Estimated by a model fitted to DFT

TiGa<sub>3</sub>(112)/Pd<sub>4</sub>Se(001) interface by estimated r²SCAN+rVV10 => work of separation per unit area 3.78 J/m²
Fm-3m PrH2(110) on Fm-3m K2Te(111) by estimated r²SCAN+rVV10 (remark: this method failed a lab check: work of separation) => work of separation per unit area 0.39 J/m²
Mo<sub>5</sub>Ge<sub>3</sub>(110)/Ta<sub>5</sub>Si<sub>3</sub>(110) interface by estimated r²SCAN+rVV10 => work of separation per unit area 5.44 J/m²
Ti<sub>2</sub>InN(0001)/SnO(001) interface by estimated r²SCAN+rVV10 (remark: this method failed a lab check: work of separation) => work of separation per unit area 1.82 J/m²
Na(111)/ScAl<sub>3</sub>(110) interface by estimated r²SCAN+rVV10 => work of separation per unit area 0.92 J/m²
FePd(101)/ZrTe(10-10) interface by estimated r²SCAN+rVV10 => work of separation per unit area 1.38 J/m²
LaCrO3 (001)/Co3O4 (110) by estimated r²SCAN+rVV10 => work of separation per unit area 2.47 J/m²
Ti<sub>3</sub>InN(100)/Pt(111) interface by estimated r²SCAN+rVV10 => work of separation per unit area 5.03 J/m²
Zn(0001)/Au(110) interface by estimated r²SCAN+rVV10 => work of separation per unit area 2.19 J/m²
CuZn(110) bonded to B-terminated AlB<sub>2</sub>(0001) by estimated r²SCAN+rVV10 (remark: this method has passed no lab check, and failed one on pairs that react) => interface separation energy 2.82 J/m²
Fe<sub>3</sub>Si(100)/Cu<sub>3</sub>Sn(001) interface by estimated r²SCAN+rVV10 => work of separation per unit area 3.22 J/m²
Fd-3m HfW2(111) on Pm-3m ZrRh3(111) by estimated r²SCAN+rVV10 => work of separation per unit area 5.54 J/m²
CuAu(101)/Ni<sub>3</sub>P(101) interface by estimated r²SCAN+rVV10 => work of separation per unit area 2.72 J/m²
Ti(10-10)/Ru(10-11) interface by estimated r²SCAN+rVV10 => work of separation per unit area 6.12 J/m²
Ca<sub>3</sub>VN<sub>3</sub>(001)/CdSiAs<sub>2</sub>(110) interface by estimated r²SCAN+rVV10 => work of separation per unit area 1.3 J/m²
Ti<sub>5</sub>Si<sub>3</sub>(10-10)/Al(111) interface by estimated r²SCAN+rVV10 => work of separation per unit area 3.63 J/m²